Estimates, from a fitted model

# ML-estimated E_g [electron-volts]; ML-estimated mean atomic volume [Å³]; ML-estimated formation energy [eV/atom]; ML-estimated thermal conductivity [W/(m K)]
CuBiS0.98O0.02Cl2 | 1.27 21.8 -0.71 0.81
Ca2PrFeTe5 | 0.37 29.0 -1.3 0.66
CsCaH1.2F1.8 | 6.21 19.91 -2.4 1.67
BaSc2.68Bi0.32AgS6 | 1.69 22.0 -1.8 1.18
Ca3Gd2(PS4)4 | 3.07 22.8 -1.3 1.09
Lu0.33Tb0.67AsO4 | 5.41 13.15 -2.7 6.9
Rb2NaInBr6 | 3.38 33.4 -1.6 0.59
KBi3(ClO2)2 | 3.18 20.0 -1.5 1.05
NaIn(SnS3)2 | 1.96 22.9 -0.74 1.37
SnGa2SiS6 | 2.45 22.9 -0.78 1.11
AgLa2SbO6 | 3.11 14.34 -2.6 1.50
DyCoTe2O9 | 2.45 12.25 -1.8 2.73
Mg2Sc4V3Ag9S20 | 1.17 19.78 -1.0 0.53
NiFeBO4 | 2.29 9.40 -1.9 7.0
LiGa0.5In0.5Te2 | 1.82 30.5 -0.70 2.78
La2V0.9As0.1FeO6 | 0.32 12.23 -3.0 2.21
Lu3C6N11 | 4.27 15.08 -0.61 6.9
Sn0.99Sb0.01S | 1.12 24.5 -0.52 1.39
Sb2Se2.01S0.99 | 1.24 26.2 -0.27 0.95
Cs3Bi0.19Sb1.81I9 | 1.94 46.2 -1.0 0.265
Ni0.96Co0.04TiO3 | 2.50 10.05 -2.5 4.97
AgGa0.9Sn0.1O2 | 2.75 12.72 -1.4 2.89
Al5HO7 | 7.58 8.61 -3.2 12.8
As8Se24Si5Tl4 | 1.66 26.5 -0.33 0.61